These calculated values have been blurred a little, so none is exact

Calculations on the scandium–titanium complex (Sc<sub>Mg</sub>–Ti<sub>Mg</sub>) in MgO with approximate DFT-HSE06 yield an association energy (Sc<sub>Mg</sub><sup>1+</sup> + Ti<sub>Mg</sub><sup>0</sup> -> (Sc<sub>Mg</sub>-Ti<sub>Mg</sub>)<sup>1+</sup>, energy cost of separating the pair) of -0.02 eV.